Estimates, from a fitted model

For each compound: ML-estimated formation enthalpy per atom [eV/atom]; ML-estimated average atomic volume [Å³]
Co2Sb5BrO9 is -1.4 16.68
Li0.04InAg0.96Te2 is -0.31 32.7
Ca2Mg0.4Zn0.6N2 is -0.9 16.31
FeHfLi2S4 is -1.4 17.89
CrMg is 0.12 17.41
Bi3K is -0.27 33.6
MgO2 is -2.1 9.47
AsSn2 is -0.10 25.3